Estimates from a network trained on simulations for possibly hypothetical materials (not simulated directly).

ML-r2SCAN run on PtW2O8 (P213), neutral W vacancy (V_W), at the W-rich extreme finished: defect formation energy = 12.17 eV
ML-r2SCAN+rVV10 run on Sr2CuGeSi2 (Pmm2) finished: predicted electronic band gap = 0.00 eV